ML estimates for real and hypothetical materials (not first-principles results):

1. LaY0.25Al0.75O3/Ag0.5K0.5NbO3 heterojunction, pseudomorphic on SrHf0.25Ti0.75O3(001): an ML model of a dielectric-dependent hybrid + spin-orbit coupling (remark: this method failed a lab check) valence-band offset (LaAl0.75Y0.25O3 minus K0.5Ag0.5NbO3) -0.49 eV
2. NaTaO3/Sr0.5Ba0.5TiO3 heterojunction, pseudomorphic on GdScO3(001): an ML model of a dielectric-dependent hybrid + spin-orbit coupling (remark: this method failed a lab check) valence-band offset (NaTaO3 minus Ba0.5Sr0.5TiO3) -0.46 eV
3. β-Ga1.75In0.25O3/β-Ga0.75Al1.25O3 heterojunction, pseudomorphic on β-In2O3(010): an ML model of a dielectric-dependent hybrid + spin-orbit coupling (remark: this method failed a lab check) valence-band offset (β-In0.25Ga1.75O3 minus β-Al1.25Ga0.75O3) 0.08 eV
4. LaInO3/PbTiO3 heterojunction, pseudomorphic on SrTiO3(001): an ML model of a dielectric-dependent hybrid + spin-orbit coupling (remark: this method failed a lab check) valence-band offset (LaInO3 minus PbTiO3) -0.88 eV
5. PbZrO3/Pb0.5Sr0.5ZrO3 heterojunction, pseudomorphic on Ba0.5Pb0.5Hf0.25Sn0.75O3(001): an ML model of a dielectric-dependent hybrid + spin-orbit coupling (remark: this method failed a lab check) valence-band offset (PbZrO3 minus Sr0.5Pb0.5ZrO3) -0.04 eV
6. Ba0.5Sr0.5Sn0.25Ge0.75O3/YScO3 heterojunction, pseudomorphic on La0.5Y0.5ScO3(001): an ML model of a dielectric-dependent hybrid + spin-orbit coupling (remark: this method failed a lab check) valence-band offset (Ba0.5Sr0.5Sn0.25Ge0.75O3 minus YScO3) -0.08 eV
7. Pb0.5Sr0.5SnO3/LaScO3 heterojunction, pseudomorphic on Ba0.5Pb0.5Sn0.5Ti0.5O3(001): an ML model of a dielectric-dependent hybrid + spin-orbit coupling (remark: this method failed a lab check) valence-band offset (Sr0.5Pb0.5SnO3 minus LaScO3) 0.40 eV
8. LaScO3/KTaO3 heterojunction, pseudomorphic on SrHf0.5Ge0.5O3(001): an ML model of a dielectric-dependent hybrid + spin-orbit coupling (remark: this method failed a lab check) valence-band offset (LaScO3 minus KTaO3) 0.11 eV
9. PbTiO3/SrGeO3 heterojunction, pseudomorphic on SrTiO3(001): an ML model of a dielectric-dependent hybrid + spin-orbit coupling (remark: this method failed a lab check) valence-band offset (PbTiO3 minus SrGeO3) 1.08 eV
10. LaInO3/BaSnO3 heterojunction, pseudomorphic on Ba0.5Ca0.5ZrO3(001): an ML model of a dielectric-dependent hybrid + spin-orbit coupling (remark: this method failed a lab check) valence-band offset (LaInO3 minus BaSnO3) 0.61 eV
11. KNb0.75Ta0.25O3/KNbO3 heterojunction, pseudomorphic on SrTiO3(001): an ML model of a dielectric-dependent hybrid + spin-orbit coupling (remark: this method failed a lab check) valence-band offset (KTa0.25Nb0.75O3 minus KNbO3) -0.05 eV
12. BiScO3/Pb0.5Ba0.5HfO3 heterojunction, pseudomorphic on KNbO3(001): an ML model of a dielectric-dependent hybrid + spin-orbit coupling (remark: this method failed a lab check) valence-band offset (BiScO3 minus Ba0.5Pb0.5HfO3) 0.31 eV
13. AgNbO3/LaScO3 heterojunction, pseudomorphic on BaSn0.75Ti0.25O3(001): an ML model of a dielectric-dependent hybrid + spin-orbit coupling (remark: this method failed a lab check) valence-band offset (AgNbO3 minus LaScO3) 0.77 eV
14. AgNbO3/Y0.5Bi0.5ScO3 on PbHfO3(001): an ML model of a dielectric-dependent hybrid + spin-orbit coupling (remark: this method failed a lab check) valence-band offset (AgNbO3 minus Y0.5Bi0.5ScO3) 0.13 eV
15. β-Ga0.5Al1.5O3/β-Ga0.75Al1.25O3 heterojunction, pseudomorphic on β-Al1.5Ga0.5O3(001): an ML model of a dielectric-dependent hybrid + spin-orbit coupling (remark: this method failed a lab check) valence-band offset (β-Al1.5Ga0.5O3 minus β-Al1.25Ga0.75O3) -0.09 eV
16. PbTiO3/Ca0.5Pb0.5HfO3 on BaHf0.5Zr0.5O3(001): an ML model of a dielectric-dependent hybrid + spin-orbit coupling (remark: this method failed a lab check) valence-band offset (PbTiO3 minus Ca0.5Pb0.5HfO3) 0.20 eV
17. BaHf0.5Ti0.5O3/NaSbO3 on K0.5Na0.5TaO3(001): an ML model of a dielectric-dependent hybrid + spin-orbit coupling (remark: this method failed a lab check) valence-band offset (BaHf0.5Ti0.5O3 minus NaSbO3) 0.61 eV
18. β-Al0.25In0.25Ga1.5O3/β-Al0.75In0.5Ga0.75O3 heterojunction, pseudomorphic on β-Al0.25Ga1.75O3(001): an ML model of a dielectric-dependent hybrid + spin-orbit coupling (remark: this method failed a lab check) valence-band offset (β-Al0.25In0.25Ga1.5O3 minus β-Al0.75In0.5Ga0.75O3) -0.11 eV
19. YGaO3/KNbO3 heterojunction, pseudomorphic on La0.5Bi0.5Al0.25Sc0.75O3(001): an ML model of a dielectric-dependent hybrid + spin-orbit coupling (remark: this method failed a lab check) valence-band offset (YGaO3 minus KNbO3) -0.20 eV
20. BaSnO3/Ba0.5Ca0.5Zr0.25Hf0.75O3 on BaTiO3(001): an ML model of a dielectric-dependent hybrid + spin-orbit coupling (remark: this method failed a lab check) valence-band offset (BaSnO3 minus Ba0.5Ca0.5Zr0.25Hf0.75O3) -0.19 eV
21. NaNbO3/Ca0.5Pb0.5Hf0.25Ge0.75O3 heterojunction, pseudomorphic on Ba0.5Ca0.5TiO3(001): an ML model of a dielectric-dependent hybrid + spin-orbit coupling (remark: this method failed a lab check) valence-band offset (NaNbO3 minus Ca0.5Pb0.5Hf0.25Ge0.75O3) -1.15 eV
22. CaSnO3/SrTiO3 heterojunction, pseudomorphic on NdGaO3(001): an ML model of a dielectric-dependent hybrid + spin-orbit coupling (remark: this method failed a lab check) valence-band offset (CaSnO3 minus SrTiO3) -1.05 eV
23. β-Al0.25In0.5Ga1.25O3/β-Ga0.5Al1.5O3 heterojunction, pseudomorphic on β-In0.25Ga1.75O3(010): an ML model of a dielectric-dependent hybrid + spin-orbit coupling (remark: this method failed a lab check) valence-band offset (β-Al0.25In0.5Ga1.25O3 minus β-Al1.5Ga0.5O3) 0.24 eV
24. β-In0.25Al0.75GaO3/β-Al1.25In0.25Ga0.5O3 heterojunction, pseudomorphic on β-AlGaO3(−201): an ML model of a dielectric-dependent hybrid + spin-orbit coupling (remark: this method failed a lab check) valence-band offset (β-Al0.75In0.25GaO3 minus β-Al1.25In0.25Ga0.5O3) 0.18 eV